These calculated values have been blurred a little, so none is exact

Compound; Space group; Case; Functional; Result
monoclinic hafnium oxide; #14; titanium–hydrogen defect pair (Ti_Hf–H_i); approximate HSE06; E(0/-2) - E_VBM 3.76 eV
wurtzite AlN; P63mc; Ca on Al's site next to Hf on Al's site; approximate HSE06; binding energy (neutral defects, energy cost of separating the pair) 4.82 eV
4H-SiC; P63mc; C on Si's site next to vanadium (V, which isn't a vacancy) on Si's site; approximate HSE06; binding energy (neutral defects, energy cost of separating the pair) 0.44 eV
corundum (alumina); -; gallium–zirconium defect pair (GaAl–ZrAl); approximate HSE06; E(+1/-1) - E_VBM 6.01 eV
β-silicon nitride; -; carbon–titanium defect pair (CSi–TiSi); approximate HSE06; E(-2/-3) - E_VBM 4.93 eV